ML-r2SCAN predicts that Sr₃Al₂MoO₉ (P-3m1, trigonal) has a longitudinal wave velocity of 7.73 km s⁻¹.
ML-r2SCAN predicts that WPd₂Rh₃ (Cmmm, orthorhombic) has a longitudinal wave velocity of 5.46 km s⁻¹.
ML-r²SCAN+U predicts that Cu2CoGaO4 (P-3m1) has a longitudinal wave velocity of 6.68 km s⁻¹.
ML-r2SCAN gives MnIrAl₂ (P4/mmm, tetragonal) a longitudinal wave velocity of 5.58 km s⁻¹.
ML-r2SCAN predicts that Sc₆Co₁₆Si₇ (Fm-3m, cubic) has a longitudinal wave velocity of 6.76 km s⁻¹.
ML-r2SCAN predicts that ZnCr₂Se₂Te₂ (F-43m, cubic) has a longitudinal wave velocity of 4.29 km s⁻¹.
ML-r2SCAN predicts that Na₂GaBSe₄ (I-4, tetragonal) has a longitudinal wave velocity of 3.70 km s⁻¹.
ML-r2SCAN gives MnMgZn₂ (I4/mmm, tetragonal) a longitudinal wave velocity of 4.84 km s⁻¹.